PdTe$_{2}$/1L MoS$_{2}$ | ML-r2SCAN+rVV10 with HSE06 band edges (remark: this method failed a lab check) | Φ$_{Bn}$ 0.65 eV
monolayer BiOI on Cu3Au(111) | ML-r2SCAN+rVV10 with HSE06 band edges (remark: this method failed a lab check) | Φ$_{Bn}$ -0.45 eV
monolayer phosphorene on Rh(100) | ML-r2SCAN+rVV10 with HSE06 band edges (remark: this method failed a lab check) | Φ$_{Bn}$ 0.38 eV
monolayer WSi2N4 on In(101) | ML-r2SCAN+rVV10 with HSE06 band edges (remark: this method failed a lab check) | Φ$_{Bn}$ 0.76 eV
monolayer MoSSe (S side down) on TiS2 | ML-r2SCAN+rVV10 with HSE06 band edges (remark: this method failed a lab check) | Φ$_{Bn}$ 1.40 eV
monolayer SnSe2 on PtTe | ML-r2SCAN+rVV10 with HSE06 band edges (remark: this method failed a lab check) | Φ$_{Bn}$ 0.17 eV
Ta$_{2}$Se/1L InSe | ML-r2SCAN+rVV10 with HSE06 band edges (remark: this method failed a lab check) | Φ$_{Bn}$ 0.06 eV
Sb (01$\bar{1}$2)/1L ZrS$_{2}$ | ML-r2SCAN+rVV10 with HSE06 band edges (remark: this method failed a lab check) | Φ$_{Bn}$ 0.27 eV
Bi (01$\bar{1}$2)/1L WS$_{2}$ | ML-r2SCAN+rVV10 with HSE06 band edges (remark: this method failed a lab check) | Φ$_{Bn}$ 0.52 eV
Cu (100)/1L antimonene | ML-r2SCAN+rVV10 with HSE06 band edges (remark: this method failed a lab check) | Φ$_{Bn}$ 0.74 eV
As (01$\bar{1}$2)/1L HfS$_{2}$ | ML-r2SCAN+rVV10 with HSE06 band edges (remark: this method failed a lab check) | Φ$_{Bn}$ 0.25 eV
monolayer MoSe2 on TaN(110) | ML-r2SCAN+rVV10 with HSE06 band edges (remark: this method failed a lab check) | Φ$_{Bn}$ 0.57 eV
graphite/1L PdS$_{2}$ | ML-r2SCAN+rVV10 with HSE06 band edges (remark: this method failed a lab check) | Φ$_{Bn}$ 0.65 eV
Cr (110)/1L SnS$_{2}$ | ML-r2SCAN+rVV10 with HSE06 band edges (remark: this method failed a lab check) | Φ$_{Bn}$ 0.99 eV
monolayer MoTe2 on VSe2 | ML-r2SCAN+rVV10 with HSE06 band edges (remark: this method failed a lab check) | Φ$_{Bn}$ 1.18 eV
Pt$_{3}$Sn (111)/1L SnO | ML-r2SCAN+rVV10 with HSE06 band edges (remark: this method failed a lab check) | Φ$_{Bn}$ 1.53 eV
RuO$_{2}$ (110)/1L MoS$_{2}$ | ML-r2SCAN+rVV10 with HSE06 band edges (remark: this method failed a lab check) | Φ$_{Bn}$ 1.17 eV
monolayer BiOI on In(101) | ML-r2SCAN+rVV10 with HSE06 band edges (remark: this method failed a lab check) | Φ$_{Bn}$ -0.44 eV
ZrC (100)/1L ZrSe$_{2}$ | ML-r2SCAN+rVV10 with HSE06 band edges (remark: this method failed a lab check) | Φ$_{Bn}$ 0.20 eV
Ru (11$\bar{2}$0)/1L PtTe$_{2}$ | ML-r2SCAN+rVV10 with HSE06 band edges (remark: this method failed a lab check) | Φ$_{Bn}$ 1.21 eV
As (0001)/1L ZrSe$_{2}$ | ML-r2SCAN+rVV10 with HSE06 band edges (remark: this method failed a lab check) | Φ$_{Bn}$ 0.23 eV
Fe (110)/1L SnSe | ML-r2SCAN+rVV10 with HSE06 band edges (remark: this method failed a lab check) | Φ$_{Bn}$ 0.76 eV
monolayer ZrSe3 on RhTe2 | ML-r2SCAN+rVV10 with HSE06 band edges (remark: this method failed a lab check) | Φ$_{Bn}$ 0.54 eV
monolayer GaSe on Zr(10-10) | ML-r2SCAN+rVV10 with HSE06 band edges (remark: this method failed a lab check) | Φ$_{Bn}$ 1.77 eV
Ag (100)/1L PdS$_{2}$ | ML-r2SCAN+rVV10 with HSE06 band edges (remark: this method failed a lab check) | Φ$_{Bn}$ 0.45 eV
Cu (111)/1L WS$_{2}$ | ML-r2SCAN+rVV10 with HSE06 band edges (remark: this method failed a lab check) | Φ$_{Bn}$ 0.56 eV
MoSi$_{2}$ (110)/1L Bi$_{2}$Te$_{3}$ | ML-r2SCAN+rVV10 with HSE06 band edges (remark: this method failed a lab check) | Φ$_{Bn}$ -0.73 eV
monolayer antimonene on Ru(10-10) | ML-r2SCAN+rVV10 with HSE06 band edges (remark: this method failed a lab check) | Φ$_{Bn}$ 0.96 eV
Ir (100)/1L antimonene | ML-r2SCAN+rVV10 with HSE06 band edges (remark: this method failed a lab check) | Φ$_{Bn}$ 1.00 eV
Cd (10$\bar{1}$0)/1L SnS | ML-r2SCAN+rVV10 with HSE06 band edges (remark: this method failed a lab check) | Φ$_{Bn}$ 0.84 eV
monolayer arsenene on Mo(110) | ML-r2SCAN+rVV10 with HSE06 band edges (remark: this method failed a lab check) | Φ$_{Bn}$ 0.83 eV
1T-TaSe$_{2}$/1L ZrNCl | ML-r2SCAN+rVV10 with HSE06 band edges (remark: this method failed a lab check) | Φ$_{Bn}$ 0.43 eV